Estimates, from a fitted model

For each compound: ML-estimated formation enthalpy [eV/atom]; ML-estimated bulk modulus [GPa]
Ti₀.₈Zr₀.₂H₁.₅ | -0.49, 128
Cl₂HNa | -1.42, 15.1
ZnTeO4 | -1.38, 162
PtBr₂ | -0.32, 18.6
HfS | -1.60, 154
ClBr | -0.12, 7.5
Zr0.03Hf0.97Au0.996 | -0.59, 154
SrC₂P₂ [Pn3̄m] | -0.09, 26.9
Dy₂Cs₃Br₉ | -2.22, 14.4
Pd3MnNi2 | -0.20, 164
HfSe | -1.28, 141
Rb₂PCl₆ | -1.47, 13.9
Rb2La2CrTeO10 | -2.46, 67
MoCoMg₂O₆ | -2.33, 139
Nd₂GeP₃ | -1.17, 78
ZrZn11 | -0.20, 90